Output of a DFT surrogate for real and hypothetical materials (not calculations)

Calculations on the Ni2SnP (001) surface (space group Pbca) with an ML model of the study of adsorption in HSE06 (starting from r2SCAN's structures) yield a Cl adsorption energy (HSE06) of -0.77 eV.
Calculations on the (01-12) surface of TmOF (space group R3) with ML-RPBE yield an E_ads(N) from RPBE of 2.35 eV.
With ML-RPBE, we obtain for the antiperovskite Ti3TlC (100) surface a RPBE adsorption energy of CO of -3.07 eV.
Calculations on the Rh2WGe (100) surface (space group Fm-3m) with an ML model of the study of adsorption in HSE06 (starting from r2SCAN's structures) yield a S adsorption energy (HSE06) of -2.02 eV.